Formula & Functional & Remark & ΦBn [eV] \\
\hline
Ta2Se/ZrNCl monolayer & ML-r2SCAN+rVV10 with HSE06 band edges & this method failed a lab check & 0.2 \\
Ag(100)/PtS2 monolayer & ML-r2SCAN+rVV10 with HSE06 band edges & this method failed a lab check & 0.8 \\
HfTe2/h-BN monolayer & ML-r2SCAN+rVV10 with HSE06 band edges & this method failed a lab check & 3.8 \\
Ru(10-10)/WSi2N4 monolayer & ML-r2SCAN+rVV10 with HSE06 band edges & this method failed a lab check & 0.6 \\
monolayer InSe on Ni(100) & ML-r2SCAN+rVV10 with HSE06 band edges & this method failed a lab check & 0.6 \\
Zr(0001)/GaTe monolayer & ML-r2SCAN+rVV10 with HSE06 band edges & this method failed a lab check & 0.8 \\
Ru(11-20)/PtSe2 monolayer & ML-r2SCAN+rVV10 with HSE06 band edges & this method failed a lab check & 1.5 \\
TiSe2/MoS2 monolayer & ML-r2SCAN+rVV10 with HSE06 band edges & this method failed a lab check & 1.2 \\